Estimates, from a fitted model

For each compound: ML-estimated volume per atom [Å³]; ML-estimated total thermal conductivity [W/(cm K)]
F3H4NZn: 8.72 0.019
CaO12Ru4Zn3: 10.50 0.031
Ce2MoO12Te3: 14.86 0.012
Pt5Zr: 15.89 0.16
Cl2GaTb: 24.8 0.076
Cs3F9Rh2: 18.52 0.011
Pt2SmZn2: 18.44 0.39
AuBi: 24.4 0.29
CeAuSn5: 25.6 0.15
CsH10N2O10P3: 11.08 0.010
Cd4F6S: 15.05 0.014
cesium tetrafluoroaurate(III) (Pnma): 20.0 0.009
CuNiF4: 11.14 0.041
B2LiO6Ta (Pmn21): 10.00 0.052
Na3MnF7: 12.71 0.019
Fe2PdF8: 13.15 0.032
BrGaO4RbSb: 18.98 0.020
AgLa2RbSe4 (Cmcm): 29.6 0.010
AuF3O9Se3: 15.04 0.017
NaMg2TiF11 (C2/m): 12.49 0.025
Ca2FO12P3Sr3: 13.27 0.015
Pb0.997Sr0.003CO3: 13.51 0.011
CuErMg2: 21.3 0.36
Ba3H4O8Tm2: 13.57 0.018